ML-r2SCAN gives monoclinic CuCo3Ga2Zn2La (#10) a lowest plasma frequency ω_p of 2.08 eV. ML-r²SCAN+rVV10 gives monoclinic Pt5RhBa12 (#12) a lowest plasma frequency ω_p of 2.17 eV.